Cu2Si (100) surface (I4/mmm) by ML-r2SCAN → work function Φ 4.69 eV
La4CuSn8 (Pmm2) by ML-r2SCAN → modulus of elasticity in shear 34.5 GPa
TiPt3Na4O8 (C2/m), F atom occupying an O lattice site by ML-HSE06 (remark: further charges may be stable) → (0/-1) CTL above the VBM 1.30 eV
Pd(001)/Li2CO3(001) (zabuyelite type) interface by ML-r2SCAN+rVV10 with HSE06 band edges → Schottky barrier Φ_n 4.31 eV